Surrogate-model predictions

Within ML-estimated hybrid DFT (HSE06), interstitial Mn next to interstitial Mn in cubic Y2O3 (Ia-3) is found to have a binding energy (positive if they attract) (Mn_i(0) + Mn_i(+1) → Mn_i–Mn_i(+1)) of 0.66 eV. Within estimated hybrid DFT (HSE06), the Se_As–Cl_As center in GaAs is found to have a binding energy (positive if they attract) (Cl_As(0) + Se_As(+1) → Cl_As–Se_As(+1)) of 0.31 eV. The V_In–Ca_In center in InGaZnO4 (P2/m, No. 10) (ordered alloy phase) was studied in surrogate hybrid DFT (HSE06), where its binding energy (positive if they attract) (Ca_In(-1) + v_In(-2) → Ca_In–v_In(-3)) equals -0.34 eV. La on In's site next to S on O's site in bixbyite In2O3 (Ia-3) was studied in ML-predicted hybrid DFT (HSE06), where its binding energy (positive if they attract) (La_In(0) + S_O(+2) → La_In–S_O(+2)) equals 0.16 eV. Within surrogate hybrid DFT (HSE06), the Zn_Ge–Pd_Si center in zinc blende SiGe (F-43m, No. 216) (ordered alloy phase) is found to have a binding energy (positive if they attract) (between neutral defects) of 1.33 eV. The Nb_Al–Ga_Al center in AlN was studied in estimated hybrid DFT (HSE06), where its binding energy (positive if they attract) (Ga_Al(0) + Nb_Al(+1) → Ga_Al–Nb_Al(+1)) equals 0.03 eV. The Mg_B–In_B center in cubic BAs was studied in estimated hybrid DFT (HSE06), where its binding energy (positive if they attract) (In_B(0) + Mg_B(-1) + h⁺ → In_B–Mg_B(0)) equals 0.1 eV. The Zr_Mg–Ti_Mg center in MgO was studied in ML-predicted hybrid DFT (HSE06), where its binding energy (positive if they attract) (between neutral defects) equals 0.49 eV. The H_i–Ti_Sn center in romarchite (SnO) was studied in ML-estimated hybrid DFT (HSE06), where its binding energy (positive if they attract) (Fermi level at mid-gap) equals 0.13 eV. Within ML-estimated hybrid DFT (HSE06), the C_i–As_Ge center in Ge is found to have a binding energy (positive if they attract) (Fermi level at the valence band's top) of 0.17 eV. The C_i–Ta_Hf center in m-HfO2 was studied in ML-predicted hybrid DFT (HSE06), where its binding energy (positive if they attract) (Ta_Hf(-1) + C_i(-2) → Ta_Hf–C_i(-3)) equals 0.58 eV. Within estimated hybrid DFT (HSE06), the V_O–Cl_N center in sinoite (Si2N2O) is found to have a binding energy (positive if they attract) (Cl_N(0) + v_O(0) → Cl_N–v_O(0)) of 0.81 eV. The N_i–Zn_Zr center in monoclinic ZrO2 (P21/c, No. 14) was studied in estimated hybrid DFT (HSE06), where its binding energy (positive if they attract) (Fermi level at mid-gap) equals 1.29 eV. Within estimated hybrid DFT (HSE06), Li on Ga's site next to interstitial Mn in beta-Ga2O3 (C2/m) is found to have a binding energy (positive if they attract) (Li_Ga(-1) + Mn_i(+2) → Li_Ga–Mn_i(+1)) of 3.34 eV. Within estimated hybrid DFT (HSE06), Br on Si's site next to interstitial Mn in diamond cubic Si (Fd-3m) is found to have a binding energy (positive if they attract) (Br_Si(+1) + Mn_i(+1) → Br_Si–Mn_i(+2)) of 0.71 eV. Within estimated hybrid DFT (HSE06), Al on Sn's site next to W on Sn's site in rutile SnO2 (P42/mnm) is found to have a binding energy (positive if they attract) (Al_Sn(-1) + W_Sn(+2) → Al_Sn–W_Sn(+1)) of 1.02 eV. N on C's site next to Te on C's site in 3C-SiC (F-43m) was studied in ML-predicted hybrid DFT (HSE06), where its binding energy (positive if they attract) (Fermi level at the conduction band's bottom) equals 0.01 eV. The Te_O–N_O center in α-Al2O3 was studied in ML-estimated hybrid DFT (HSE06), where its binding energy (positive if they attract) (Fermi level at the conduction band's bottom) equals 0.15 eV. A vanadium interstitial defect next to Zr replacing Al in AlAs was studied in ML-hybrid DFT (HSE06), where its binding energy (positive if they attract) (Zr_Al(+1) + vanadium_i(0) → Zr_Al–vanadium_i(+1)) equals 0.58 eV. Cd on W's site next to La on W's site in 2H-WSe2 (P63/mmc) was studied in ML-predicted hybrid DFT (HSE06), where its binding energy (positive if they attract) (between neutral defects) equals 1.11 eV. Within estimated hybrid DFT (HSE06), the Ni_B–C_N center in h-BN (P63/mmc, No. 194) is found to have a binding energy (positive if they attract) (C_N(+1) + Ni_B(+1) → C_N–Ni_B(+2)) of 1.63 eV. The Zn_Sr–As_Ti center in antiferrodistortive SrTiO3 was studied in ML-estimated hybrid DFT (HSE06), where its binding energy (positive if they attract) (As_Ti(+1) + Zn_Sr(+1) → As_Ti–Zn_Sr(+2)) equals 0.15 eV. Within surrogate hybrid DFT (HSE06), As on S's site next to Sn on W's site in 2H-WS2 (P63/mmc) is found to have a binding energy (positive if they attract) (As_S(-1) + Sn_W(-2) → As_S–Sn_W(-3)) of -1.18 eV. F on O's site next to interstitial Ni in HfSiO4 (I41/amd) was studied in ML-hybrid DFT (HSE06), where its binding energy (positive if they attract) (F_O(-1) + Ni_i(-2) → F_O–Ni_i(-3)) equals 0.28 eV. Within ML-hybrid DFT (HSE06), Nb on Ga's site next to interstitial H in wurtzite GaN (P63mc) is found to have a binding energy (positive if they attract) (Nb_Ga(0) + H_i(+1) → Nb_Ga–H_i(+1)) of 1.06 eV. Within surrogate hybrid DFT (HSE06), Si on C's site next to interstitial vanadium (V, which isn't a vacancy) in C (Fd-3m) is found to have a binding energy (positive if they attract) (Fermi level at the conduction band's bottom) of 1.14 eV. Within ML-hybrid DFT (HSE06), the Sn_Cu–Sb_Cu center in cuprite Cu2O is found to have a binding energy (positive if they attract) (Fermi level at mid-gap) of 0.01 eV. The Fe_i–Fe_i center in ZnTe was studied in ML-predicted hybrid DFT (HSE06), where its binding energy (positive if they attract) (Fe_i(+1) + Fe_i(+1) → Fe_i–Fe_i(+2)) equals 0.02 eV. Within estimated hybrid DFT (HSE06), the P_As–Mg_In center in CuAu-I ordered InGaAs2 (P-4m2, No. 115) (ordered alloy phase) is found to have a binding energy (positive if they attract) (Fermi level at the valence band's top) of 0.07 eV. Sr on La's site next to interstitial Cu in hexagonal La2O3 (P-3m1) was studied in ML-predicted hybrid DFT (HSE06), where its binding energy (positive if they attract) (Sr_La(0) + Cu_i(+2) → Sr_La–Cu_i(+2)) equals 0.55 eV. Within ML-predicted hybrid DFT (HSE06), the Fe_Ge–Cl_O center in hexagonal GeO2 is found to have a binding energy (positive if they attract) (Fermi level at mid-gap) of 1.21 eV. Within surrogate hybrid DFT (HSE06), the Co_i–W_Zr center in zircon (ZrSiO4) is found to have a binding energy (positive if they attract) (Fermi level at mid-gap) of 0.15 eV.